Calculated results with some random noise added

approximate HSE06 hybrid DFT predicts that tin incorporated on the silicon sublattice paired with tin incorporated on the silicon sublattice in α-quartz silica has an E_b (neutral pair from neutral constituents, > 0 is attractive) of -0.85 eV.
approximate HSE06 hybrid DFT gives titanium incorporated on the hafnium sublattice paired with boron incorporated on the silicon sublattice in zircon-type hafnium silicate an E_b (B(Si)⁻ + Ti(Hf)²⁻ → (B(Si)-Ti(Hf))³⁻, > 0 is attractive) of -0.43 eV.
approximate HSE06 hybrid DFT predicts that Ta on Hf's site next to a vacancy of O in HfZrO4 [Pc] (an ordered alloy) (remark: some electrons of Ta_Hf–v_O(-5) may be the host's own; Ta_Hf–v_O(-5) may not be converged; some electrons of Ta_Hf(-3) may be the host's own) has an E_b (Ta(Hf)³⁻ + Vac(O)²⁻ → (Ta(Hf)-Vac(O))⁵⁻, > 0 is attractive) of 0.77 eV.
approximate HSE06 hybrid DFT gives zirconium incorporated on the scandium sublattice paired with aluminum incorporated on the scandium sublattice in cubic scandium oxide an E_b (Al(Sc)⁰ + Zr(Sc)⁰ → (Al(Sc)-Zr(Sc))⁰, > 0 is attractive) of 0.08 eV.
approximate HSE06 hybrid DFT predicts that niobium incorporated on the hafnium sublattice paired with indium incorporated on the hafnium sublattice in baddeleyite-type hafnium oxide has an E_b (In(Hf)⁻ + Nb(Hf)⁰ → (In(Hf)-Nb(Hf))⁻, > 0 is attractive) of 0.03 eV.
approximate HSE06 hybrid DFT gives a carbon interstitial paired with a substitutional silicon dopant in diamond (carbon) an E_b (E_F at midgap, > 0 is attractive) of 1.02 eV.
approximate HSE06 hybrid DFT gives magnesium incorporated on the titanium sublattice paired with gallium incorporated on the titanium sublattice in rutile titanium dioxide (remark: sensitive to the host's soft mode) an E_b (Ga(Ti)⁻ + Mg(Ti)²⁻ → (Ga(Ti)-Mg(Ti))³⁻, > 0 is attractive) of 0.68 eV.
approximate HSE06 hybrid DFT predicts that nitrogen incorporated on the oxygen sublattice paired with carbon incorporated on the oxygen sublattice in alpha-alumina has an E_b (C(O)²⁻ + N(O)⁻ → (C(O)-N(O))³⁻, > 0 is attractive) of -0.47 eV.
approximate HSE06 hybrid DFT predicts that Be on Al's site next to a vacancy of N in wurtzite AlN [P63mc] has an E_b (Be(Al)⁻ + Vac(N)⁺ → (Be(Al)-Vac(N))⁰, > 0 is attractive) of 1.76 eV.
approximate HSE06 hybrid DFT gives silicon incorporated on the antimony sublattice paired with antisite gallium on the antimony sublattice in cubic gallium antimonide an E_b (E_F at midgap, > 0 is attractive) of -0.64 eV.
approximate HSE06 hybrid DFT gives a hydrogen interstitial defect paired with a selenium vacancy defect in 2H-tungsten diselenide an E_b (Vac(Se)⁰ + H(i)⁺ → (Vac(Se)-H(i))⁺, > 0 is attractive) of 1.31 eV.
approximate HSE06 hybrid DFT gives silicon incorporated on the gallium sublattice paired with magnesium incorporated on the gallium sublattice in zinc-blende gallium phosphide an E_b (E_F at the CBM, > 0 is attractive) of 0.28 eV.
approximate HSE06 hybrid DFT predicts that a hydrogen interstitial defect paired with nitrogen incorporated on the selenium sublattice in zinc-blende ZnSe [F-43m] has an E_b (E_F at the CBM, > 0 is attractive) of 1.05 eV.
approximate HSE06 hybrid DFT predicts that phosphorus incorporated on the silicon sublattice paired with boron incorporated on the silicon sublattice in sinoite (disilicon dinitride oxide) has an E_b (neutral pair from neutral constituents, > 0 is attractive) of 5.56 eV.
approximate HSE06 hybrid DFT gives hafnium incorporated on the gallium sublattice paired with beryllium incorporated on the gallium sublattice in monoclinic gallium oxide an E_b (neutral pair from neutral constituents, > 0 is attractive) of 3.54 eV.
approximate HSE06 hybrid DFT predicts that Al on Ga's site next to P on N's site in wurtzite GaN [P63mc] has an E_b (Al(Ga)⁰ + P(N)⁺ → (Al(Ga)-P(N))⁺, > 0 is attractive) of -0.28 eV.